FeLiCGeN<sub>4</sub> [R3m, rhombohedral] | ML-DFT-r2SCAN | cohesive energy 4.83 eV/atom